{"formula": "BiNbO4", "sg": "C2/c", "xc": "ML-r²SCAN", "vibrational free energy at 200 K [meV per atom]": 45.2}
{"formula": "LiCr2PaO8", "sg": "I-4m2", "xc": "ML-r²SCAN", "asymptotic Curie temperature [K]": 31}
{"formula": "Sr3Pt2Cu4", "sg": "C2/m", "xc": "ML-r²SCAN+rVV10", "bare conduction-electron plasma energy E_p [eV]": 4.16}
{"formula": "ZrTi3GePb6O16", "sg": "P-4m2", "xc": "ML-GW (G₀W₀@r²SCAN)", "predicted minimum direct band gap with spin-orbit coupling [eV]": 3.72}